Predictions of a model fitted to DFT for known or invented materials (not simulated directly)

Crystal & Symmetry & Case & Functional & Remark & Result \\
\hline
Rh2MnAg & Fm-3m & - & ML-DFT (r2SCAN) & - & B_0 176 GPa \\
ZrRhPtCu & F-43m & (110) surface & ML-DFT (r2SCAN) & - & work function Φ 4.32 eV \\
bilayer AlTe & - & - & ML-r2SCAN+rVV10 & this method failed a lab check & work of adhesion 0.215 J/m² \\
Lu2GeO5 & Pnma & point defect V(Lu)^{×}, Lu-rich & ML-DFT (r2SCAN) & - & E_form 14.46 eV \\